Task: estimate the ML-r²SCAN + spin-orbit coupling result for monoclinic KLa₅C₂Cl₁₀ (P2₁/c, no. 14).
Answer: spin-splitting energy ΔE (VB) 0.00 meV

Task: estimate the ML-r²SCAN + spin-orbit coupling result for orthorhombic Fr₃Cs₃Pb₂I₁₀ (Cmm2, no. 35).
Answer: spin-splitting energy ΔE (VB) 0.91 meV

Q: What does ML-r²SCAN + spin-orbit coupling give for monoclinic LiBiPb₂Cl₈ (P2/m, no. 10)?
A: The spin-splitting energy ΔE (VB) is 0.00 meV.

Task: estimate the ML-r²SCAN + spin-orbit coupling result for monoclinic ZnAsO₃F (P2₁/m, no. 11).
Answer: spin-splitting energy ΔE (VB) 0.00 meV